Learned estimates of DFT results for real and hypothetical materials:

glassy Si14As15Te25S46 (at.%) by ML-r²SCAN+D3 (remark: a learned potential made the glass) -> formation energy -0.23 eV/atom
two-layer ThTe2Br2 slab by ML-r²SCAN+rVV10 (remark: this method failed a lab check) -> work of adhesion (Wad) 0.229 J/m2
GeAl2S4 [Cccm] by ML-r2SCAN meta-GGA -> average electron effective mass 0.80 m0
NaLiTa2S4 [P-3m1], S vacancy by ML-r²SCAN+rVV10 with HSE06 band edges (remark: further charges may be stable) -> acceptor ionization energy (0/-) 1.15 eV
cubic C(111) with a B3 AlSb(111)B overlayer by ML-r²SCAN+rVV10 (remark: this method failed a lab check) -> ideal work of separation (W_sep) 3.34 J/m2
C10H20INO3 [Cc] by ML-r²SCAN+rVV10 -> predicted band gap 4.79 eV
ZnSi2O5 [Pc], vacant Si site by an ML model of the study of a defect (r²SCAN, against HSE06's band edges) (remark: further charges may be stable) -> E_form (mid-gap Fermi level, growth conditions favoring the defect) 6.09 eV
TiCrIn5PdW2 [P4/mmm] by ML-r2SCAN meta-GGA -> modulus of elasticity in shear 59 GPa